Approximate values from a learned model for materials that may not exist (not calculations)

compound, space group, case, theory, remark, result
Cu2Ga2TeSe3, C2, temp. 300 K, ML-DFT-r2SCAN, -, isotopically pure lattice thermal conductivity 8 W/(m K)
Pt, Fm-3m, dilute Cu solute, ML-DFT-r2SCAN, -, heat of solution from its element -0.4 eV
amorphous SiO2 with a Tl3Nb metal gate, -, -, ML-DFT-r2SCAN, a learned potential made the glass, unrelaxed work of separation 0.1 J/m²
LiSc3Bi2Mo6S9, R-3, -, ML-DFT-HSE06, -, electronic permittivity 13
P42/mnm CrO2(110) on Fd-3m Si(110), -, -, ML-r²SCAN+rVV10, this method failed a lab check, work of separation 3.3 J/m²
amorphous La0.5Hf0.5O1.5N0.17 gate dielectric on GaSb, -, -, ML-r²SCAN with hybrid band edges, a learned potential made the glass; this method failed a lab check, electron barrier 2.2 eV
ZnGa8Cu5, I-4, -, ML-DFT-r2SCAN, -, formation energy 0.0 eV per atom
Li3BiBr6, Pmmm, -, ML-r²SCAN+rVV10, -, formation energy -1.3 eV per atom